# Surrogate-model predictions for materials that may not exist

With ML-r2SCAN, we obtain for the (10-17) surface of Zr2Rh3Si (R-3m) a specific surface energy of 2.12 J m⁻².